All results below come from a machine-learned surrogate that estimates what the named method would give; none is a calculation or measurement. Some random noise has been added.

The entry for a complex of Nb at a site normally held by Zn and C substituting for Te at nearest-neighbour separation in ZnTe (remark: all defects neutral) records the ML-estimated HSE06 binding energy as 3.29 eV.
ML-estimated HSE06 puts the defect binding energy (pair and separate parts all uncharged, positive means bound) for one Cl atom in place of a host N atom and the F interstitial on neighbouring sites in cubic BN at about 3.6 eV.
This section concerns W at a site normally held by Cu adjacent to the B_i defect in cuprite Cu2O, whose binding energy (neutral pair relative to its separate neutral parts, positive if bound) in ML-estimated HSE06 is about 2.81 eV.
Density functional theory with ML-estimated HSE06 puts the pair stabilization energy (energy saved by combining two neutral defects into a neutral complex) for the nearest-neighbour configuration of a single Mo atom replacing Sn and the Zr_i defect in litharge-type SnO at 0.32 eV.
Note on the Hf interstitial with S substituting for O as its nearest neighbour in SiO2 (remark: all defects neutral): binding energy with ML-estimated HSE06 is 0.2 eV.
According to ML-estimated HSE06, the binding energy (separated minus paired, all defects neutral) for MgO (Fm-3m) containing H at an interstitial site and interstitial Mn as nearest neighbours equals 3.7 eV.
The binding energy (separated minus paired, all defects neutral) for substitutional Nb on the Mg site and one As atom in place of a host O atom on neighbouring sites in MgO (Fm-3m), according to ML-estimated HSE06, is 5.6 eV.
If ML-estimated HSE06 is used for substitutional P on the In site and Sb occupying one O site side by side in In2O3 (Ia-3) (remark: all defects neutral), the resulting pairwise binding energy is 1.47 eV.
In ML-estimated HSE06, the pairwise binding energy associated with the Sc adatom directly beside Bi occupying one W site in monolayer WS2 (remark: all defects neutral) is 3.07 eV.
In the case of a complex of H substituting for Se and F occupying one Se site at nearest-neighbour separation in bulk 2H-WSe2, the defect-pair binding energy (all species neutral, positive for attraction) from ML-estimated HSE06 is about 0.89 eV.
